Surrogate-model predictions

* P-3m1 CaCd2Sb2(0001) on R-3m BaSiF6(11-20): ML-r2SCAN+rVV10 work of separation 0.29 J/m^2
* tetragonal Na2HgO2 (001) on tetragonal Y2Ge2O7 (001): ML-r2SCAN+rVV10 work of separation 0.88 J/m^2
* A15 W (111) on rhombohedral Pt2Te3 (0001): ML-r2SCAN+rVV10 work of separation 2.76 J/m^2
* cubic TbHg (100) on cubic LaRu2 (100): ML-r2SCAN+rVV10 work of separation 3.44 J/m^2
* L12 ThRh3 (110) on cubic TlBr (110): ML-r2SCAN+rVV10 (remark: this method failed a lab check: work of separation) work of separation 1.83 J/m^2
* orthorhombic YGe3 (010) on cubic GaSb (100): ML-r2SCAN+rVV10 (remark: this method failed a lab check: work of separation) work of separation 1.94 J/m^2
* monoclinic ScNbO4 (110) on monoclinic Cu2GeS3 (010): ML-r2SCAN+rVV10 work of separation 0.9 J/m^2
* Pm-3n Mo3Ga(100) on R-3c TeO3(01-12): ML-r2SCAN+rVV10 (remark: this method failed a lab check: work of separation) work of separation 6.06 J/m^2
* β-DyH2 (111) on cubic Ar (111): ML-r2SCAN+rVV10 (remark: this method failed a lab check: work of separation) work of separation 0.2 J/m^2
* Fm-3m LaBi(100) on R-3m PtTe(0001): ML-r2SCAN+rVV10 work of separation 0.79 J/m^2
* orthorhombic Ni2Si (100) on orthorhombic FeSe2 (010): ML-r2SCAN+rVV10 (remark: this method failed a lab check: work of separation) work of separation 1.96 J/m^2
* orthorhombic AlInN2 (010) [wurtzite (10-10)] on cubic SrO (100): ML-r2SCAN+rVV10 work of separation 0.94 J/m^2
* hexagonal PtSn (10-10) on hexagonal Zr3Al3C5 (0001): ML-r2SCAN+rVV10 work of separation 2.12 J/m^2
* Pm-3m TmAu(111) on F-43m ZnS(111)A: ML-r2SCAN+rVV10 (remark: this method failed a lab check: work of separation) work of separation 1.85 J/m^2
* tetragonal Fe2B (101) on cubic RuAl (110): ML-r2SCAN+rVV10 work of separation 4.03 J/m^2
* L12 TmIn3 (100) on monoclinic Nb2Se (100): ML-r2SCAN+rVV10 work of separation 1.69 J/m^2
* face-centered cubic Au (111) on orthorhombic BaAg2 (011): ML-r2SCAN+rVV10 work of separation 1.77 J/m^2
* cubic LaNi2 (111) on cubic TiC (100): ML-r2SCAN+rVV10 work of separation 2.23 J/m^2
* Im-3m Ta(110) on P212121 BaSiO3(001): ML-r2SCAN+rVV10 (remark: this method failed a lab check: work of separation) work of separation 1.22 J/m^2
* La (001) on a Ti-ended tetragonal perovskite-type PbTiO3 (100) substrate: ML-r2SCAN+rVV10 (remark: this method failed a lab check: a work of adhesion's change between two substrates) work of separation 2.71 J/m^2
* face-centered cubic Pd (111) on orthorhombic Mo2C (101): ML-r2SCAN+rVV10 work of separation 4.13 J/m^2
* Cu(001) on Ca-ended CaZrO3(010) (orthorhombic perovskite structure): ML-r2SCAN+rVV10 (remark: this method failed a lab check: a work of adhesion's change between two substrates) work of separation 1.11 J/m^2
* tetragonal CoGa3 (001) on hexagonal LaGa2 (10-12): ML-r2SCAN+rVV10 work of separation 2.5 J/m^2
* B35 CoSn (20-21) on hexagonal WC (11-20): ML-r2SCAN+rVV10 work of separation 3.41 J/m^2